{"compound": "amorphous iron-phosphorus-carbon (82 at.% Fe, 10 at.% P and 8 at.% C)", "method": "ML-r²SCAN", "remark": "a learned potential made the glass", "density [g/cm^3]": 7.3}
{"compound": "melt-quenched amorphous gallium-arsenic-sulfur (22 at.% Ga, 25 at.% As and 53 at.% S)", "method": "ML-r2SCAN+rVV10", "remark": "a learned potential made the glass", "density [g/cm^3]": 3.5}
{"compound": "melt-quenched amorphous Nb24.7Ti2.7Mg2.7O69.9", "method": "ML-r2SCAN+rVV10", "remark": "a learned potential made the glass", "density [g/cm^3]": 4.2}
{"compound": "melt-quenched amorphous Ta18Hf11Sc1.5O69.4", "method": "ML-r2SCAN+rVV10", "remark": "a learned potential made the glass", "density [g/cm^3]": 8.1}
{"compound": "melt-quenched amorphous In29.5Si5.6Zn4.8O60.2", "method": "ML-r2SCAN+rVV10", "remark": "a learned potential made the glass", "density [g/cm^3]": 6.2}
{"compound": "melt-quenched amorphous antimony-phosphorus-tellurium (32 at.% Sb, 41 at.% P and 27 at.% Te)", "method": "ML-r2SCAN+rVV10", "remark": "a learned potential made the glass", "density [g/cm^3]": 5.1}
{"compound": "amorphous cobalt-hafnium-silicon (71 at.% Co, 11 at.% Hf and 18 at.% Si)", "method": "ML-r²SCAN", "remark": "a learned potential made the glass", "density [g/cm^3]": 9.2}
{"compound": "melt-quenched amorphous tungsten-molybdenum-germanium (28 at.% W, 23 at.% Mo and 49 at.% Ge)", "method": "ML-r²SCAN", "remark": "a learned potential made the glass", "density [g/cm^3]": 11.0}
{"compound": "melt-quenched amorphous In17.8Ga9.3Sn8.9Zn2.7O61.2", "method": "ML-r2SCAN+rVV10", "remark": "a learned potential made the glass", "density [g/cm^3]": 6.4}
{"compound": "amorphous Hf90Sr6Lu4 oxide", "method": "ML-r2SCAN+rVV10", "remark": "a learned potential made the glass", "density [g/cm^3]": 9.2}
{"compound": "melt-quenched amorphous Si27.9Mg9.3B3.2O38.7N20.8", "method": "ML-r2SCAN+rVV10", "remark": "a learned potential made the glass", "density [g/cm^3]": 2.7}
{"compound": "amorphous Se14Te86", "method": "ML-r2SCAN+rVV10", "remark": "a learned potential made the glass", "density [g/cm^3]": 5.6}